Output of a DFT surrogate for materials that may not exist (not simulated directly).

compound, space group, functional, electron effective mass [m_e]
Ni3TeMoWO11, P1, ML-r²SCAN+U, 6.0
CoKRb₂F₆, "C2/m, No. 12", ML-r²SCAN, 46
C₁₆H₁₃IN₂O, "P-1, No. 2", ML-r²SCAN+rVV10, 6.3
BiCr₃Nd₄O₁₂, "P2₁, No. 4", ML-r²SCAN+U, 1.83
CaBi₂O₆Te, "R3, No. 146", ML-r²SCAN, 1.04
RuLi₄H₆, "R-3c, No. 167", ML-r²SCAN, 0.87
Mn₂PbF₆, "P-31m, No. 162", ML-r²SCAN, 0.65
Co₂Sr₅N₄, "P4/ncc, No. 130", ML-r²SCAN, 2.40
SnCa₄O₆, "R-3c, No. 167", ML-r²SCAN, 0.48
Na₂Mg₅P₄O₁₆, "P-1, No. 2", ML-r²SCAN, 0.49
CrCaF₅, "P2₁2₁2₁, No. 19", ML-r²SCAN, 8.4
ReHfCsN₄, "Pna2₁, No. 33", ML-r²SCAN+rVV10, 1.58
Ti₆FeSbO₁₆, "Pmmm, No. 47", ML-r²SCAN+U, 2.36
CoCaGe₂O₆, "C2/c, No. 15", ML-r²SCAN, 0.41
CsTlZnBr4, P21/m, ML-r²SCAN+rVV10, 0.76
Ca₆N₃HCl₂, "P-3m1, No. 164", ML-r²SCAN, 1.01
NaGeB₃O₇, "P2₁, No. 4", ML-r²SCAN, 0.67
FeV₂O₁₀In₂, "P2₁/c, No. 14", ML-r²SCAN+U, 11.1
SbC₂H₆SeCl₅, "Cmc2₁, No. 36", ML-r²SCAN+rVV10, 1.20
Rb₂K₂As₂O₇, "C2/c, No. 15", ML-r²SCAN, 0.50
RbNa2CeBr6, R3, ML-r²SCAN+U+rVV10, 48
Rb₆Pu₃Po₂Bi₆S₂₂, "Cm, No. 8", ML-r²SCAN+rVV10, 16.0
ZrCu₂TeSe₂, "C2/m, No. 12", ML-r²SCAN, 0.77
Pb₈In₈RbCs₇Cl₄₈, "P-31c, No. 163", ML-r²SCAN+rVV10, 0.99